At the ML-r²SCAN+rVV10 level, the interface between CuZn(110) and WO3(−101) (remark: this method failed a lab check) shows an interface separation energy of 0.6 J m⁻².
According to ML-r²SCAN+rVV10, the interface between NiAl(110) and Pt-terminated PtCoO2(0001) (remark: this method failed a lab check) has an interface separation energy of 5.4 J m⁻².
According to ML-r²SCAN+rVV10, the interface between Ag(001) and rutile-structured GeO2(100) (remark: this method failed a lab check) has an interface separation energy of 0.7 J m⁻².
According to ML-r²SCAN+rVV10, Sn(100) on Ti-ended Ti2AlN(0001) (211 MAX structure) (remark: this method failed a lab check) has an interface separation energy of 3.4 J m⁻².
According to ML-r²SCAN+rVV10, the interface between Zr(0001) and YF3(111) (remark: this method failed a lab check) has an interface separation energy of 1.2 J m⁻².
At the ML-r²SCAN+rVV10 level, Cr(110) on NiSi2(111) (fluorite structure) (remark: this method failed a lab check) shows an interface separation energy of 3.5 J m⁻².
At the ML-r²SCAN+rVV10 level, the interface between Ca(111) and PbF2(110) (remark: this method failed a lab check) shows an interface separation energy of 2.4 J m⁻².
At the ML-r²SCAN+rVV10 level, the interface between Cd(0001) and W2C(111) (remark: this method failed a lab check) shows an interface separation energy of 2.2 J m⁻².
At the ML-r²SCAN+rVV10 level, Ni(111) on Ti2N(111) (anti-rutile structure) (remark: this method failed a lab check) shows an interface separation energy of 3.7 J m⁻².
At the ML-r²SCAN+rVV10 level, the interface between Cu(001) and Li2CO3(001) (remark: this method failed a lab check) shows an interface separation energy of 0.4 J m⁻².
At the ML-r²SCAN+rVV10 level, the interface between Pt3Sn(111) and BaF2(110) (remark: this method failed a lab check) shows an interface separation energy of 0.5 J m⁻².
According to ML-r²SCAN+rVV10, the interface between Au(111) and SrF2(111) (remark: this method failed a lab check) has an interface separation energy of 0.4 J m⁻².
According to ML-r²SCAN+rVV10, In(101) on YSi(010) (CrB structure) (remark: this method failed a lab check) has an interface separation energy of 1.6 J m⁻².
At the ML-r²SCAN+rVV10 level, Ru(0001) on Ta3N5(011) (pseudobrookite structure) (remark: this method failed a lab check) shows an interface separation energy of 2.2 J m⁻².
According to ML-r²SCAN+rVV10, the interface between Pd(111) and TiO2-terminated BaTiO3(001) (remark: this method failed a lab check) has an interface separation energy of 1.5 J m⁻².
According to ML-r²SCAN+rVV10, the interface between Bi(0001) and NiGe(111) (remark: this method failed a lab check) has an interface separation energy of 0.9 J m⁻².